F_{O} in Ba3Ti2O7 (space group I4/mmm) was studied in ML-HSE06 (remark: further charges may be stable), where its transition level above valence band (+1/0) equals 3.35 eV.